Y2Cu3ZnAl4 (space group P-4m2) by ML-r2SCAN -> plasma energy ħω_p 5.64 eV